Estimates, from a fitted model

# ML-estimated linear expansion coefficient [10⁻⁶/K]; ML-estimated bulk modulus [GPa]; ML-estimated melting point T_m [kelvins]; ML-estimated volume per atom [Å³]; ML-estimated shear modulus [GPa]
KCs₃W₂O₈ | 30.8 25.1 1135 21.5 10.7
Cu1.82Bi0.18O | 4.8 95 1275 13.67 15.8
Ca₀.₀₀₁Ge₁.₇₀₉O₃Pb₀.₂₉ | 9.4 67 1172 13.85 34.2
ErV₀.₉₄Nb₀.₀₆O₄ | 4.8 139 2044 13.12 54
Sr(SH)Cl | 20.9 24.9 761 23.0 10.3
Cl2O3 [C2/m] | 39.7 13.0 271 17.22 8.1
Co₀.₈₁Ge₀.₁₉ | 12.8 181 1367 11.49 63
V₇C₃ | 7.7 238 2322 10.89 114
YZnSiO₄ | 6.2 137 1830 12.25 62
CdGeBr₆ | 25.1 16.1 551 30.7 8.7
NaGaS₂ | 16.4 36.0 1167 22.3 14.7
Cd0.92Cu0.08F2 | 18.0 97 1219 13.06 31.3
NaBr0.4Cl0.6 | 40.0 23.7 993 24.2 13.5
BaSb | 15.8 31.4 1451 41.2 16.9
FeHfN₂ | 8.5 211 2186 11.18 104
tetragonal GdCoPO [P4/nmm] | 11.7 111 1807 15.03 61
Zr₃RuO₈ | 6.8 203 2119 11.24 80
cubic CaHfI₆ [Fm3̄m] | 23.4 13.8 1000 40.4 8.1
CuIr₃ | 8.1 284 1929 13.64 147
cerium diphosphide | 11.5 79 1757 21.4 48.9
LiNb₂InO₇ | 9.5 116 1540 12.07 54
LaCr₀.₉₆Mg₀.₀₄O₃ | 9.0 185 2696 11.71 101
KGaRu | 24.4 29.7 974 26.1 15.2
Cs₄In₆Se₁₅ | 20.5 18.1 939 32.9 10.0